# ML estimates for known or invented materials (not calculations)

Al2B2NbPtRu2 (R3m, no. 160) | ML-r2SCAN meta-GGA | energy of the lowest plasmon mode: 21 eV